Calculated results with some random noise added

* GaP, vacancy-mediated N diffusion on the P sublattice, q=-1: approximate r2SCAN meta-GGA migration barrier (in all three dimensions) 2.1 eV
* bulk 2H-WS2 (P6_3/mmc, No. 194), interstitial N (N_i) diffusion, q=0, unpaired electrons: 1: approximate HSE06 hybrid DFT migration barrier (within the (0 0 1) plane) 3.03 eV
* SiO2 (P3221), H migration by the interstitial mechanism, α-quartz, charge -1: approximate r2SCAN meta-GGA migration barrier (along [0 0 1]) 0.37 eV
* AlN, interstitial C (C_i) diffusion, q=+2: approximate HSE06 hybrid DFT migration barrier (within the (0 0 1) plane) 1.09 eV
* BN (P63/mmc), O migration by the vacancy mechanism, hexagonal, on N's site, paired with a vacancy of N, charge +2: approximate HSE06 hybrid DFT (remark: The guest and the vacancy have formal charges of one sign, so they may repel, and be kept together only by the definition; At the highest saddle the closed shell isn't the lowest electronic state) migration barrier (within the (0 0 1) plane) 5.96 eV
* MoS2 (P63/mmc), Mg migration by the interstitial mechanism, bulk 2H, charge +2: approximate r2SCAN meta-GGA migration barrier (within the (0 0 1) plane) 1.32 eV
* rutile TiO2 (P4_2/mnm, No. 136), interstitial H (H_i) diffusion, q=+1: approximate r2SCAN meta-GGA (remark: The test that the top is a first-order saddle didn't settle) migration barrier (along [0 0 1]) 0.25 eV
* Rh, vacancy-mediated Zr diffusion on the Rh sublattice: approximate r2SCAN meta-GGA migration barrier (in all three dimensions) 2.02 eV